Estimates from a network trained on simulations (not calculations).

We ran ML-r2SCAN on the (20-1) LiInSi2O6 clinopyroxene surface and found that its ionization energy is 7.15 eV. We ran ML-r2SCAN on the (100) surface of PbTa2O6 (C2/c) and found that its ionization energy is 5.59 eV. When a (001) slab of potassium barium mercury antimonide KBaHgSb (P4/nmm, #129) is calculated with ML-r²SCAN+rVV10, the ionization energy is 2.67 eV. When a (100) slab of cadmium bromide CdBr2 (Pnnm, #58) is calculated with ML-r²SCAN+rVV10, the ionization energy is 7.26 eV. When a (100) slab of barium cadmium tungsten oxide Ba2CdWO6 (C2/c, #15) is calculated with ML-r²SCAN+rVV10, the ionization energy is 5.33 eV. When a (111) slab of manganese platinum iodide MnPtI4 (P42/mcm, #132) is calculated with ML-r²SCAN+U+rVV10, the ionization energy is 5.84 eV. We ran ML-r²SCAN+rVV10 on a (10-10) slab of lithium neptunium nitride Li2NpN2 (P-3m1, #164) and found that its ionization energy is 2.12 eV. When the (01-1) ordered K0.25Na0.75TaSi2O7 surface (P1, #1) is calculated with ML-r2SCAN, the ionization energy is 6.40 eV. When a (110) slab of potassium manganese oxide K2MnO2 (Immm, #71) is calculated with ML-r2SCAN, the ionization energy is 1.41 eV. When the (100) surface of Hg5In2S8 (I-4m2) is calculated with ML-r²SCAN+rVV10, the ionization energy is 6.01 eV. We ran ML-r²SCAN+rVV10 on a (110) slab of beryllium vanadium nitride Be2VN3 (C2/c, #15) and found that its ionization energy is 5.66 eV. When a (20-21) slab of sodium chromium telluride NaCrTe2 (P-3m1, #164) is calculated with ML-r2SCAN, the ionization energy is 4.40 eV. When the (3-1-21) surface of LuCo(BO3)2 (R-3) is calculated with ML-r2SCAN, the ionization energy is 6.25 eV. When the (101) Al6 O12 S1 Zn4 surface (C2/c, #15) is calculated with ML-r2SCAN, the ionization energy is 6.40 eV. When a (001) slab of calcium titanium oxide Ca2TiO4 (Pbca, #61) is calculated with ML-r²SCAN+U, the ionization energy is 4.60 eV. We ran ML-r2SCAN on the (10-10) surface of NaLaVF6 (P-31c) and found that its ionization energy is 2.98 eV.